# Values estimated by a neural network for possibly hypothetical materials (not first-principles results)

orthorhombic Hg1 Rb2 S4 Ti1 (Fddd, #70); ML-r2SCAN+rVV10; effective mass of a hole (m*_h): 1.81 m_0
triclinic K1 Mn1 S1 Se2 Tl1 (P-1, #2); ML-r2SCAN+rVV10; effective mass of a hole (m*_h): 2.47 m_0
triclinic Ca1 Cr1 La2 O6 (P-1, #2); ML-r2SCAN+U; effective mass of a hole (m*_h): 7.7 m_0
monoclinic La1 P1 Sb2 Se8 Tl2 (C2/m, #12); ML-r2SCAN+rVV10; effective mass of a hole (m*_h): 0.91 m_0